| crystal | symmetry | theory | result |
|---|---|---|---|
| triclinic BiCs3O4 | P-1 | ML-r²SCAN | lattice vibrational free energy at 1000 K -434 meV atom⁻¹ |
| tetragonal Ba10Ca3Ir5Mg9 | P4/nmm | ML-r²SCAN | reflectivity (450 nm) 47 % |
| tetragonal CuFe2 | I4/mmm | ML-r²SCAN | elastic stiffness C13 147 GPa |
| YHf2TiN4 | P63/mmc | ML-r²SCAN | volume 12 Å3/atom |